# Neural-network predictions for materials that may not exist

When a largely disordered Zr3Rh/Al2O3 stack is calculated with ML-r2SCAN (remark: a learned potential made the glass; this method failed a lab check), the EWF is 3.62 eV. When a largely disordered LaMg/Al2O3 stack, with 2 interfacial O atoms per nm² is calculated with ML-r2SCAN (remark: a learned potential made the glass; this method failed a lab check), the EWF is 3.15 eV.